Estimated by a model fitted to DFT

cubic BN, Ge atom at an interstitial site in the -2 charge state | ML-predicted r2SCAN | rate-limiting migration barrier 2.5 eV
wurtzite ZnO, interstitially diffusing N [+3] | ML-HSE06 | migration barrier 1.46 eV